Predictions of a model fitted to DFT

Crystal, Space group, Method, Fermi velocity vF (rms) [×10⁵ m/s]
MgBa3Zn2, "Cmmm, orthorhombic", ML-DFT (r2SCAN), 4.8
SrPtAl9, "P63/mmc, hexagonal", ML-DFT (r2SCAN), 6.7
LaPd6Ni6, "Immm, orthorhombic", ML-DFT (r2SCAN), 2.8
Sr2Pt4GaSi, "P-3m1, trigonal", ML-DFT (r2SCAN), 8